Estimated by a model fitted to DFT

{"compound": "wurtzite aluminum nitride", "space_group": "P63mc", "system": "Li–Cr complex (Li_Al–Cr_i)", "method": "ML-estimated HSE", "remark": "shallow levels aren't counted", "(+2/+3) triple donor level above the valence band [eV]": 0.05}
{"compound": "α-Al2O3", "space_group": "R-3c", "system": "Si on O's site next to interstitial Na", "method": "surrogate HSE", "remark": "shallow levels aren't counted", "(-1/0) acceptor level above the valence band [eV]": 4.73}
{"compound": "wurtzite gallium nitride", "space_group": "P63mc", "system": "Re–Sr complex (ReGa–SrGa)", "method": "surrogate HSE", "remark": "shallow levels aren't counted", "(-1/0) acceptor level above the valence band [eV]": 2.97}
{"compound": "bixbyite In2O3", "space_group": "Ia-3", "system": "Sr on In's site next to interstitial Cu", "method": "ML-HSE", "remark": "shallow levels aren't counted", "(+1/+2) double donor level above the valence band [eV]": 0.59}
{"compound": "molybdenite (molybdenum disulfide)", "space_group": "P63/mmc", "system": "Mg–O complex (MgMo–OS)", "method": "ML-predicted HSE", "remark": "shallow levels aren't counted", "(-1/0) acceptor level above the valence band [eV]": 0.36}
{"compound": "2H-tungsten disulfide", "system": "Ag–C complex (AgW–CS)", "method": "ML-HSE", "remark": "shallow levels aren't counted", "(-1/0) acceptor level above the valence band [eV]": 0.49}
{"compound": "α-quartz SiO2", "space_group": "P3221", "system": "F on O's site next to Y on Si's site", "method": "surrogate HSE", "remark": "shallow levels aren't counted", "(+1/+2) double donor level above the valence band [eV]": 0.09}
{"compound": "4H-silicon carbide", "system": "B–Co complex (BC–CoSi)", "method": "ML-estimated HSE", "remark": "shallow levels aren't counted", "(-3/-2) triple acceptor level above the valence band [eV]": 3.06}